Estimated by a model fitted to DFT

We ran estimated HSE06 on a complex of one As atom in an interstitial position and Y on the Ga sublattice at nearest-neighbour separation in zinc-blende GaAs in F-43m (remark: shallow levels aren't counted) and found that its position of the +1/0 level above the VBM is 0.76 eV.
We ran ML-estimated HSE06 on the I_O-N_i complex in baddeleyite-type HfO2 (remark: shallow levels aren't counted) and found that its energy of the 0/-2 transition above the valence band top is 3.41 eV.
When a complex of substitutional Mg on the Si sublattice and Zr on the Si site in β-Si3N4 is calculated with ML-estimated HSE06 (remark: shallow levels aren't counted), the ε(0/-1) − E_V is 0.92 eV.
We ran ML-estimated HSE06 on the nearest-neighbour configuration of a single Mn atom replacing Al and Mn substituting for Al in wurtzite AlN (remark: shallow levels aren't counted) and found that its transition level above valence band (+1/0) is 1.24 eV.
When Ga at a Si site next to a F_i interstitial in sinoite (Si2N2O) is calculated with estimated HSE06 (remark: shallow levels aren't counted), the ε(0/-1) referenced to the valence band edge is 1.6 eV.
We ran ML-HSE06 on the nearest-neighbour pair of the Ga_Be substitutional defect and a single F atom replacing O in wurtzite BeO (remark: shallow levels aren't counted) and found that its (0/-2) level measured from the valence band maximum is 7.74 eV.
When Cl on O's site next to interstitial O in c-In2O3 is calculated with estimated HSE06 (remark: shallow levels aren't counted), the transition level above valence band (+2/+1) is 0.43 eV.
We ran ML-estimated HSE06 on interstitial Co next to interstitial H in zinc-blende AlAs (remark: shallow levels aren't counted) and found that its energy of the +2/0 transition above the valence band top is 0.5 eV.
We ran ML-predicted HSE06 on the Te_O substitutional defect and Hf substituting for Sn side by side in litharge-type SnO (remark: shallow levels aren't counted) and found that its +1/0 charge-state transition energy above the VBM is 0.15 eV.
When a complex of a Si atom occupying a C site and a vacant C site in 4H-SiC is calculated with surrogate HSE06 (remark: shallow levels aren't counted), the location of ε(+1/0) above the valence band edge is 1.52 eV.
We ran surrogate HSE06 on Nb replacing a Si atom beside C replacing an O atom in α-quartz SiO2 in P3221 (remark: shallow levels aren't counted) and found that its transition level for +1/0 relative to the VBM is 2.83 eV.
We ran surrogate HSE06 on substitutional Na on the Ca site immediately neighbouring Cl at a site normally held by F in fluorite CaF2 (remark: shallow levels aren't counted) and found that its +1/0 level, VBM-referenced is 1.76 eV.
When interstitial Cr adjacent to the Hf_Ga substitutional defect in wurtzite GaN is calculated with surrogate HSE06 (remark: shallow levels aren't counted), the energy of the +4/+3 transition above the valence band top is 0.1 eV.
We ran estimated HSE06 on the Sn_Al-Ti_Al pair in alpha-Al2O3 (remark: shallow levels aren't counted) and found that its transition level above valence band (+1/0) is 5.48 eV.
When a vacancy of O next to interstitial N in monoclinic ZrO2 in P21/c is calculated with estimated HSE06 (remark: shallow levels aren't counted), the ε(+5/+4) above the valence band maximum is 0.86 eV.
We ran ML-predicted DFT-HSE06 on a complex of substitutional Sb and vanadium at an interstitial site in elemental silicon (remark: shallow levels aren't counted) and found that its (0/1+) donor level above the valence band is 0.95 eV.
When Al on C's site next to Ga on C's site in cubic diamond (C) is calculated with estimated HSE06 (remark: shallow levels aren't counted), the ε(-1/-2) above the valence band maximum is 4.55 eV.
We ran ML-estimated HSE06 on a complex of interstitial Li and a Ti atom at an interstitial site in rutile TiO2 (remark: shallow levels aren't counted) and found that its transition level above valence band (+5/+4) is 2.67 eV.
We ran ML-predicted HSE06 on Ag on Mg's site next to S on O's site in rock-salt MgO (remark: shallow levels aren't counted) and found that its +1/0 thermodynamic level (from VBM) is 1.11 eV.
When the 1NN complex of N at a site normally held by O with P substituting for O in β-Ga2O3 in C2/m is calculated with ML-predicted HSE06 (remark: shallow levels aren't counted), the +4/+2 thermodynamic level (from VBM) is 1.83 eV.
When a complex of a Ba_Cu substitution and substitutional C on the O sublattice in cuprite (Cu2O) is calculated with ML-estimated HSE06 (remark: shallow levels aren't counted), the (+1/0) level measured from the valence band maximum is 0.48 eV.
When the Na_Ga-Sn_Zn pair in InGaZnO4 in P2/m (an ordered alloy) is calculated with ML-predicted HSE06 (remark: shallow levels aren't counted), the ε(+1/0) − E_V is 0.47 eV.
We ran ML-HSE06 on the first-neighbour pair formed by the Cl interstitial and Re at a site normally held by Mo in 2H-MoS2 (remark: shallow levels aren't counted) and found that its E(+2/+1) − E_VBM is 0.35 eV.
When the F_O-Zr_Zn pair in wurtzite ZnO in P63mc is calculated with ML-estimated HSE06 (remark: shallow levels aren't counted), the thermodynamic charge transition level (+3/+1) from the valence band is 2.31 eV.
When a Cu_Ce substitution paired with Hf at a Ce site in fluorite CeO2 is calculated with ML-predicted HSE06 (remark: shallow levels aren't counted), the thermodynamic +1/0 level above the valence band is 0.79 eV.
We ran estimated HSE06 on the S-on-O substitution paired with the Ga-on-Ge substitution at nearest-neighbour distance in quartz-type GeO2 (remark: shallow levels aren't counted) and found that its +1/0 thermodynamic level (from VBM) is 2.2 eV.
We ran surrogate HSE06 on the S_O-Ta_Sn complex in rutile SnO2 (remark: shallow levels aren't counted) and found that its ε(+3/+1) − E_V is 1.04 eV.
We ran ML-estimated HSE06 on selenium at an oxygen site beside magnesium replacing a zirconium atom in Hf0.5Zr0.5O2 in hafnia's polar orthorhombic form, with Hf and Zr in alternate (001) planes (remark: shallow levels aren't counted) and found that its +2/0 charge-state transition energy above the VBM is 1.81 eV.
We ran surrogate HSE06 on the nearest-neighbour configuration of Zn on the La sublattice and the Fe interstitial in A-La2O3 (remark: shallow levels aren't counted) and found that its +4/+3 thermodynamic level (from VBM) is 0.33 eV.
We ran ML-predicted HSE06 on the O_Se-Ni_i pair in 2H-WSe2 (remark: shallow levels aren't counted) and found that its location of ε(+1/0) above the valence band edge is 0.74 eV.